Estimated by a model fitted to DFT

* orthorhombic IrGe(101)/MoSi2-type TaNi2(001) stack: ML-r2SCAN+rVV10 work of separation 4.02 J/m²